Approximate values from a learned model

At the ML-HSE06 + SOC level, the In$_{x}$Ga$_{1-x}$P (x = 0.5)/In$_{x}$Ga$_{1-x}$P (x = 0.4375) heterojunction, pseudomorphic on InP(001) (remark: this method failed a lab check) shows a hole barrier from In$_{0.5}$Ga$_{0.5}$P into In$_{0.4375}$Ga$_{0.5625}$P of -0.03 eV.
At the ML-r2SCAN+rVV10 level, ordered Al$_{0.5}$Ga$_{0.5}$HSeS in Pca2$_{1}$ shows an E$_{f}$ of -0.64 eV per atom.
At the ML-r²SCAN level, a (0 0 1)-oriented Ta$_{7}$Li$_{3}$N$_{12}$ surface in C2/m shows a *OOH adsorption energy ΔE from r2SCAN of 2.72 eV.
According to ML-r²SCAN, Bi$_{3}$AgY$_{5}$ in P6$_{3}$/mcm has a modulus of rigidity of 34.3 GPa.
According to ML-r2SCAN+rVV10, Ir(111) on N-ended Ta2N(−12−11) (ε-Fe2N structure) (remark: this method failed a lab check) has an interface separation energy of 4.28 J m⁻².
According to ML-r²SCAN, glassy YSiO$_{x}$ (Y:Si = 75:25) (remark: a learned potential made the glass) has a zero-frequency dielectric constant of 14.9.
At the ML-r2SCAN+D3 level, glassy Si–As–Se–S (5 at.% Si, 46 at.% As, 36 at.% Se and 13 at.% S) (remark: a learned potential made the glass) shows an E$_{form}$ of -0.07 eV per atom.
According to ML-r²SCAN, the V$_{3}$Ir–SiGe(100) interface has an interfacial energy per unit area (γ$_{int}$) of 1.00 J m⁻².
At the ML-r²SCAN level, Ni$_{8}$Mg$_{3}$GeSbN$_{2}$ in Immm shows a predicted band gap of 0.00 eV.
At the ML-r²SCAN level, Mg3RhSn3 in P63/mmc shows a K$_{0}$ of 66 GPa.
According to ML-r2SCAN+rVV10, glassy Te–Se (22 at.% Te and 78 at.% Se) (remark: a learned potential made the glass) has a gravimetric density of 4.65 g/cm^3.
According to ML-r2SCAN+rVV10, Pd$_{2}$Si(0001)/CsICl$_{2}$(11-20) (remark: this method failed a lab check) has a work of separation per unit area of 0.91 J m⁻².
At the ML-GGA-PBEsol level, a (0001)-oriented VPdB$_{4}$ surface in P6/mmm shows a work function of 4.60 eV.
At the ML-r2SCAN+rVV10 with HSE06 band edges level, a Ba$_{2}$MgWO$_{6}$(110)/BaSnO$_{3}$(110) stack, fit 2 shows a hole barrier from Ba$_{2}$MgWO$_{6}$ into BaSnO$_{3}$ of 0.13 eV.
According to ML-r2SCAN and r2SCAN+rVV10, HfGeTe$_{4}$ in Cmc2$_{1}$ has an electronic contribution to the dielectric constant of 13.3.
At the ML-HSE06 + SOC level, In0.0625Ga0.9375Sb/GaAs0.0625Sb0.9375 on GaSb(110) (remark: this method failed a lab check) shows an electron barrier from In$_{0.0625}$Ga$_{0.9375}$Sb into GaAs$_{0.0625}$Sb$_{0.9375}$ of -0.08 eV.
According to ML-r2SCAN+rVV10, PtCs$_{2}$As$_{2}$S$_{6}$ in P-3 has a modulus of rigidity of 15.0 GPa.
At the ML-r²SCAN level, the amorphous SiO$_{2}$/HfO$_{2}$ interface modified by an oxide layer of 75 at.% Eu and 25 at.% C on a cation basis (remark: a learned potential made the glass; this method failed a lab check; the HfO2 is largely crystalline) shows a threshold voltage shift ΔV$_{th}$ of -0.430 V.
At the ML-r2SCAN+rVV10 with HSE06 band edges level, the Y$_{3}$Ge$_{4}$(001)/rhombohedral LaAlO$_{3}$(10-14) interface (remark: this method failed a lab check) shows an n-type Schottky barrier of 1.03 eV.
At the ML-r2SCAN+rVV10 level, glassy SnMgAlGeO$_{x}$ (Sn:Mg:Al:Ge = 54:32:9:5) (remark: a learned potential made the glass) shows an E$_{form}$ of -2.18 eV per atom.
At the ML-r²SCAN level, Ir and Nd on each other's sites in Nd2Ir2O7 in Fd-3m (charge: 0) shows a formation energy of a close antisite pair of 3.54 eV.
According to ML-r²SCAN, a film of CaCd on a-Al$_{2}$O$_{3}$, with 7 O/nm² at the interface (remark: a learned potential made the glass) has an unrelaxed work of separation of 2.71 J m⁻².
According to ML-r2SCAN with HSE06 band edges, the YB$_{12}$–InGaP$_{2}$(110) interface (remark: this method failed a lab check) has an n-type Schottky barrier of 0.58 eV.
According to ML-r²SCAN, MoSc$_{2}$HfBaP$_{2}$O$_{14}$ in P-1 has a K$_{0}$ of 74 GPa.